# Learned estimates of DFT results for real and hypothetical materials (not first-principles results)

* rhombohedral MoS2(0001)/CuInS2(110) interface: ML-r2SCAN+rVV10 with HSE06 band edges conduction offset (film less substrate) 0.2 eV
* CaMoSi2O7 (C2): ML-DFT (r2SCAN) elastic constant (C33) 247 GPa